Estimates, from a fitted model

Columns: ML-estimated modulus of compression [GPa]; ML-estimated enthalpy of formation [eV/atom]; ML-estimated volume per atom [Å³]; ML-estimated Debye θ [kelvin]
Y5Tm3O12 148, -3.94, 14.72, 439
TaC0.2485N0.7455 (Fm-3m, no. 225) 341, -1.02, 10.53, 388
CsSrF4 (P4/n, no. 85) 30.6, -3.21, 19.48, 214
Ti2AuC 176, -0.72, 13.73, 369
La3PVN6 131, -1.46, 14.20, 413
Na0.14Ca0.46Mg0.86Ti0.54Si2O6 128, -3.19, 11.13, 674
Sr2ZnO2Mn2Se2 62, -1.91, 18.41, 252
NiB3 232, -0.13, 7.64, 815
MnN6 26.7, 0.50, 13.87, 294
Rb8TiCu2Sn2O12 46.9, -1.86, 18.87, 260
Cu3Te2Pd 73, -0.20, 18.44, 191
NiB2 241, -0.15, 7.75, 743
MoCo 248, -0.03, 12.99, 419
ErSc0.3Al2.7C3 155, -0.56, 12.58, 639
Sn0.987Ge0.01Se 33.0, -0.45, 26.7, 190
Ce2(GeO3)3 103, -2.70, 13.81, 403
NaGd(SiO3)2 99, -3.26, 12.38, 494
CrBrSe 19.3, -0.86, 23.5, 213
Pb9Se4O21 41.9, -1.12, 16.57, 200
EuPd3B0.192Pt0.128 132, -0.64, 17.02, 232
LiCuSi2 80, -0.14, 15.18, 472
Cr0.9Ga0.1AgSe2 59, -0.52, 20.8, 181
HoFeGe 104, -0.62, 18.09, 302
Ni0.6Au0.4 175, 0.02, 13.33, 268